Estimates, from a fitted model

Columns: ML-estimated direct band-gap energy [eV]; ML-estimated thermal conductivity k [W/(m K)]; ML-estimated band gap [electronvolts]; ML-estimated bulk modulus [GPa]; ML-estimated enthalpy of formation from the elements [eV/at.]
AlO = 4.04 23 3.61 130 -2.82
Ge0.21Sn0.79S = 1.37 0.9 1.27 35 -0.49
Ga1.63Co0.37O3 = 3.89 6.9 3.40 200 -2.10